Surrogate-model predictions

crystal & theory & remark & result \\
\hline
Fd-3m LuIr2(111) on P-3m1 BaMg2As2(0001) & ML-predicted r2SCAN+rVV10 & this method failed a lab check: work of separation & interface separation energy 1.96 J/m^2 \\
Fd-3m ScNi2(111) on Pm-3m TmAu(110) & ML-predicted r2SCAN+rVV10 & - & interface separation energy 3.12 J/m^2 \\
tetragonal pentatungsten trisilicide (101) grown on orthorhombic Fe$_{3}$Al$_{2}$Si$_{4}$ (010) & ML-predicted r2SCAN+rVV10 & - & interface separation energy 3.79 J/m^2 \\
cubic boron nitride (110) grown on cubic calcium pyrotantalate (100) & ML-predicted r2SCAN+rVV10 & - & interface separation energy 1.29 J/m^2 \\
P4/mmm CuAu(110) on R3m Sb2TeSe2(0001) & ML-predicted r2SCAN+rVV10 & this method failed a lab check: work of separation & interface separation energy 0.95 J/m^2 \\
cubic NiMnSb (100) grown on cubic ZrRh$_{3}$ (100) & ML-predicted r2SCAN+rVV10 & - & interface separation energy 4.11 J/m^2 \\
tetragonal Ta$_{3}$B$_{2}$ (100) grown on trigonal BaMg$_{2}$As$_{2}$ (10$\bar{1}$1) & ML-predicted r2SCAN+rVV10 & this method failed a lab check: work of separation & interface separation energy 1.51 J/m^2 \\
monoclinic zirconium tritelluride (10$\bar{1}$) grown on cubic boron phosphide (110) & ML-predicted r2SCAN+rVV10 & this method failed a lab check: work of separation & interface separation energy 0.69 J/m^2 \\
tetragonal V$_{3}$B$_{2}$ (201) grown on cubic NbIr$_{3}$ (100) & ML-predicted r2SCAN+rVV10 & - & interface separation energy 5.65 J/m^2 \\
RuAl(110) on Ta2Si(112) (CuAl2 structure) & ML-predicted r2SCAN+rVV10 & this method has passed no lab check, and failed one on pairs that react & work of interfacial separation per unit area 4.23 J/m^2 \\
cubic lead titanate (100) grown on rhombohedral lanthanum aluminate (0001) & ML-predicted r2SCAN+rVV10 & - & interface separation energy 1.22 J/m^2 \\
Im-3m Li(110) on I-42d CuGaSe2(110) & ML-predicted r2SCAN+rVV10 & this method failed a lab check: work of separation & interface separation energy 1.55 J/m^2 \\
hexagonal aluminum diboride (0001) grown on cubic gallium arsenide (111)B & ML-predicted r2SCAN+rVV10 & this method failed a lab check: work of separation & interface separation energy 1.43 J/m^2 \\
Pmc21 ScAlN2(100) [wurtzite (11-20)] on F-43m YNiSb(110) & ML-predicted r2SCAN+rVV10 & - & interface separation energy 1.75 J/m^2 \\
Fd-3m Ge(110) on I4/mcm BaTe2(112) & ML-predicted r2SCAN+rVV10 & - & interface separation energy 0.88 J/m^2 \\
hexagonal tantalum digermanide (10$\bar{1}$1) grown on rhombohedral aluminum fluoride (0001) & ML-predicted r2SCAN+rVV10 & this method failed a lab check: work of separation & interface separation energy 0.49 J/m^2 \\